Estimates, from a fitted model

Columns: ML-estimated Debye temperature [K]; ML-estimated thermal conductivity λ [W/(m K)]
zinc cadmium telluride Zn0.75Cd0.25Te, 204, 3.37
Hf1.9Pt2Sn1.1, 240, 9.7
Cr2GeB, 565, 18.1
Rb2P2Si (Ibam), 200, 1.73
Ca2Sc2Ag2Ge3, 324, 8.0
Fe2.64Ge0.9Si0.1Te2 (P63/mmc), 218, 4.92
EuBi2 (Cmcm), 140, 8.5
lithium yttrium phosphide LiYP2, 407, 13.0
intermetallic Tb0.92Ca0.08, 156, 4.70
barium manganese phosphide Ba2Mn12P7, 389, 2.39
HfV3C4, 759, 20.9
intermetallic CaAl3, 462, 49.7
rubidium chromium arsenide Rb2Cr3As3, 196, 3.26
YPt2Pb, 202, 18.0
YIn5Co, 263, 47.9
intermetallic Lu0.26Ga0.74Pb3, 119, 12.7
intermetallic V9BiZr2, 324, 5.4
AlAsIr2, 251, 10.6
intermetallic Y0.95La0.05, 231, 11.3
CuIr2Te3.9S0.1, 160, 3.42
aluminum sulfide Al1.19S0.81 (Pm-3m), 444, 10.1
intermetallic TbNiCu, 241, 24.2
intermetallic Ce0.03Ho0.97, 185, 8.8
gold platinum telluride Au0.6Pt0.4Te2, 185, 1.39
molybdenum arsenide Mo3As, 398, 13.7
intermetallic Co0.3Pd1.7Zn11, 327, 43.0
SrCu2As1.1Sb0.9, 229, 13.4
Na3Y6Cu5PO18, 447, 2.82
Dy3B2Pt7, 267, 18.1
Ta0.52Mo0.48, 321, 106
hafnium tantalum carbide HfTaC (P3m1), 321, 28.4
potassium arsenide KAs4, 166, 1.33